compound & space group & theory & spectral reflectance R(λ) at 633 nm [%] \\
\hline
orthorhombic NbSc₂S & Pnma, orthorhombic & ML-r2SCAN meta-GGA & 52.7 \\
monoclinic Sn₄Mo₂Pd₃ & C2/m, monoclinic & ML-r2SCAN meta-GGA & 51.8 \\
tetragonal Pd₉MoMg₂ & P4/mmm, tetragonal & ML-r2SCAN meta-GGA & 66.6 \\
rhombohedral GaAuLa₂ & R3m, rhombohedral & ML-r2SCAN+rVV10 & 61.3 \\
rhombohedral Ga₄Cu₂NiSr & R3̄m, rhombohedral & ML-r2SCAN meta-GGA & 55.0 \\
Y2PtRh4Sn3 & P-4m2 & ML-r2SCAN meta-GGA & 55.6 \\
monoclinic SnAu₄Sb & C2/m, monoclinic & ML-r2SCAN meta-GGA & 76.1 \\
cubic NiV₂Si₂ & Fm3̄m, cubic & ML-r2SCAN meta-GGA & 52.0 \\